* BiGdRb2S4 (space group P2/m, no. 10): ML-r²SCAN+rVV10 shifted to the HSE06 gap optical absorption edge at 10 μm⁻¹ (direct transitions only) 3.5 eV